Estimated by a model fitted to DFT

[ML-predicted r2SCAN+rVV10] tetragonal TiAl3(001) on top of orthorhombic MgGeN2(010) (remark: this method failed a lab check: work of separation): ideal work of separation = 2.84 J/m2
[ML-predicted r2SCAN+rVV10] body-centered cubic W(111) on top of rhombohedral RbLuS2(10-11) (remark: this method failed a lab check: work of separation): ideal work of separation = 0.98 J/m2
[ML-predicted r2SCAN+rVV10] hexagonal La(0001) on top of tetragonal CoPt(001): ideal work of separation = 4.07 J/m2
[ML-predicted r2SCAN+rVV10] cubic AcH2(111) on top of L12 Ni3Si(110): ideal work of separation = 2.99 J/m2